Estimates from a network trained on simulations for known or invented materials (not calculations)

## monolayer ZrSe2 on VSe2
ML-r2SCAN+rVV10 with HSE06 band edges results
remark: this method failed a lab check
Schottky barrier to the conduction band: 0.36 eV